Machine-learning estimates, not calculations

compound	space group	case	theory	result
ZnO	P63mc	interstitial Mo diffusion, wurtzite, charge +2	estimated r2SCAN	migration energy 1 eV
4H-SiC	-	+3 state of Ti_i	estimated HSE06	migration barrier 2.84 eV
AlAs	F-43m	Br hopping via vacancies, zinc-blende, on As's site, paired with a vacancy of As, charge +1	estimated HSE06	migration enthalpy 2.65 eV
Al2O3	C2/m	interstitial cobalt diffusion, θ-phase, charge +3	ML-r2SCAN	migration enthalpy 1.39 eV
ZrO2	P21/c	+1 state of Na atom at an interstitial site, monoclinic	ML-predicted HSE06	migration barrier 1.99 eV
NiSi	Pnma	vacancy-mediated boron diffusion, orthorhombic, on Ni's site, paired with a vacancy of Ni	estimated r2SCAN	rate-limiting migration barrier 1.91 eV
Si	Fd-3m	vacancy-assisted H on Si sites (with V_Si) [0], diamond-cubic	surrogate r2SCAN	rate-limiting migration barrier 1.5 eV
CdTe	F-43m	Ge(Cd) diffusing via V(Cd) with charge -2, zinc-blende	ML-estimated HSE06	migration energy 1.53 eV
YOF	-	+3 state of the Fe interstitial, rhombohedral	ML-estimated r2SCAN	rate-limiting migration barrier 2.35 eV
β-Ga2O3	-	Co on interstitial sites with charge +2	ML-r2SCAN	long-range migration barrier 0.3 eV
C	Fd-3m	vacancy-mediated iron diffusion, diamond-cubic, on C's site, paired with a vacancy of C, charge +3	ML-HSE06	migration barrier 8.38 eV
TaN	P-6m2	Y_Ta-V_Ta pair, WC-type	surrogate r2SCAN	migration energy 4.04 eV
bixbyite Sc2O3	-	Br interstitial in the +3 charge state	ML-r2SCAN	diffusion barrier 1.98 eV
HfO2	-	interstitial Fe atom carrying total charge +1, monoclinic	ML-HSE06	activation energy for migration 2.89 eV
rutile GeO2	-	interstitial Pt atom with charge 0	estimated r2SCAN	hopping barrier for long-range diffusion 0.8 eV
ZnSe	-	Ga on interstitial sites carrying total charge +1, zinc-blende	surrogate r2SCAN	energy barrier for diffusion (excluding formation) 0.91 eV